amorphous N0.8Ti0.2O2.4 on 4H-SiC; ML-r²SCAN with hybrid band edges (remark: a learned potential made the glass; this method failed a lab check); conduction-band offset ΔE_c (barrier for electrons): 1.35 eV